formula; space group; theory; ideal solar cell efficiency η (thickness L = 0.5 μm, direct absorption) [%]
Rb9Mg3NbCoF21; C2; ML-r²SCAN+U shifted to the HSE06 gap; 0.3
Li2WH2F8; P2_1/c; ML-r²SCAN shifted to the HSE06 gap; 0.6
Li10Hf3Si2At30; R-3; ML-r²SCAN shifted to the HSE06 gap+SOC; 23.9
Na3LiIn4Te8; P-4m2; ML-r²SCAN+rVV10 shifted to the HSE06 gap; 25.8
Tl3BaGe2Br9; P-3m1; ML-r²SCAN+rVV10 shifted to the HSE06 gap; 11.0
K2Ba3La3Te6Au5S5; Cmcm; ML-r²SCAN+rVV10 shifted to the HSE06 gap; 21.3
MgV2F12; P31c; ML-r²SCAN+U shifted to the HSE06 gap; 0.0
Rb2PbS3; C2/m; ML-r²SCAN+rVV10 shifted to the HSE06 gap; 13.8
FePaO4; P2_1/c; ML-r²SCAN+U shifted to the HSE06 gap; 0.6
Ga6Sn6P4O23; P-1; ML-r²SCAN+rVV10 shifted to the HSE06 gap; 0.6
RbSrLaBr6; P-31c; ML-r²SCAN+rVV10 shifted to the HSE06 gap; 0.0
C10H18Cl4CuO4; P-1; ML-r²SCAN+rVV10 shifted to the HSE06 gap; 0.9